Surrogate-model predictions

Calculations on F on C's site next to interstitial C in 4H-SiC (P63mc) with ML-estimated hybrid DFT (HSE06) (remark: shallow levels aren't counted) yield a transition level above valence band (0/-1) of 2.63 eV.